R-3m PdCoO2(0001) on Ibam Ba2ZnAs2(110), lattice match 2; ML-r2SCAN+rVV10 with HSE06 band edges (remark: this method failed a lab check); barrier height ΦBn: 0.5 eV